Estimates for ideal, clean interfaces

At the surrogate r2SCAN+rVV10 level, P63/mmc NiSb(10-10) on I4/mcm Co2B(101) shows a work of separation of 2.15 J/m².